Q: What does ML-r²SCAN, quasi-harmonic to first order give for Mg4Zr3Ta3C4 [#10]?
A: The r²SCAN orientation-averaged coefficient of linear thermal expansion at room temperature is 8.0 10⁻⁶/K.

Task: estimate the ML-r²SCAN+rVV10, quasi-harmonic to first order result for Sc5As3 [#193].
Answer: r²SCAN orientation-averaged coefficient of linear thermal expansion at room temperature 11.9 10⁻⁶/K

Task: estimate the ML-r²SCAN, quasi-harmonic to first order result for ZnSnAsN [#24].
Answer: r²SCAN orientation-averaged coefficient of linear thermal expansion at room temperature 6.2 10⁻⁶/K

Task: estimate the ML-r²SCAN, quasi-harmonic to first order result for AlTaO4 [#14].
Answer: r²SCAN orientation-averaged coefficient of linear thermal expansion at room temperature 5.1 10⁻⁶/K

Q: What does ML-DFT (r2SCAN) give for Er2HfS5 [#62]?
A: The average linear thermal expansion coefficient at room temperature is 10.6 10⁻⁶/K.

Q: What does ML-r²SCAN+rVV10, quasi-harmonic to first order give for BaSr3Sn12Pd4 [#107]?
A: The r²SCAN orientation-averaged coefficient of linear thermal expansion at room temperature is 14.2 10⁻⁶/K.

Task: estimate the ML-r²SCAN, quasi-harmonic to first order result for CuFeMo2O8 [#38].
Answer: r²SCAN orientation-averaged coefficient of linear thermal expansion at room temperature 8.5 10⁻⁶/K

Q: What does ML-r²SCAN, quasi-harmonic to first order give for SrIr6B4 [P6/mmm]?
A: The r²SCAN orientation-averaged coefficient of linear thermal expansion at room temperature is 6.4 10⁻⁶/K.